# ML estimates (not simulated directly)

When the AlAs0.0625P0.6875Sb0.25/Ge0.90625Si0.09375 heterojunction, (001) orientation, at the in-plane lattice constant of GaAs is calculated with ML-HSE06 with spin–orbit coupling (remark: this method failed a lab check), the valence band discontinuity ΔEv (positive if higher in AlAs0.0625P0.6875Sb0.25) is -0.91 eV. We ran ML-HSE06 with spin–orbit coupling on the Ge/Cd0.5Hg0.5S heterojunction, (110) orientation, at the in-plane lattice constant of InP (remark: this method failed a lab check) and found that its valence band discontinuity ΔEv (positive if higher in Ge) is 1.45 eV. When Zn0.625Cd0.375Se/ZnSe0.5Te0.5 on InP(001) is calculated with ML-HSE06 with spin–orbit coupling (remark: this method failed a lab check), the valence band discontinuity ΔEv (positive if higher in Zn0.625Cd0.375Se) is -0.51 eV. We ran ML-HSE06 with spin–orbit coupling on the In0.8125Ga0.1875As0.9375Sb0.0625/Ga0.875Al0.125Sb heterojunction, (001) orientation, at the in-plane lattice constant of Zn0.5Cd0.5Te (remark: this method failed a lab check) and found that its valence band discontinuity ΔEv (positive if higher in In0.8125Ga0.1875As0.9375Sb0.0625) is -0.34 eV.